ML-r2SCAN with HSE06 band edges gives an oxygen substitutional on arsenic (O(As)) in BaZnAsF (P4/nmm) (remark: further charges may be stable) a donor level (0/+1) above Ev of 0.98 eV.
ML-r2SCAN+rVV10 predicts that amorphous C76H19W5 at 2.274 g/cm³ (remark: a learned potential made the glass) has a formation energy per atom (E_form) of 0.38 eV/atom.
ML-HSE06 predicts that a ruthenium substitutional on sulfur (Ru(S)) in NbS3 (P-1) (remark: further charges may be stable) has an acceptor level (-1/0) above Ev of 0.93 eV.
ML-r2SCAN gives a-Al0.58In0.42O1.5 (remark: a learned potential made the glass) an ε(0) of 11.6.
an ML model of a learned potential gives a-GeAlOxNy (Ge:Al = 50:50, O:N = 95:5) a mass density (ρ) of 3.37 g/cm^3.
ML-r2SCAN gives CdCa(SiO3)2 (Pmc2_1) an isotopically pure average lattice thermal conductivity at 300 K (r2SCAN, BTE) of 2.99 W m-1 K-1.
ML-r2SCAN+rVV10 predicts that CdPdTeO6 (P-31c) has an electron band mass of 1.74 mₑ.
an ML model of a learned potential gives a-AlOxNy (O:N = 60:40) a mass density (ρ) of 2.99 g/cm^3.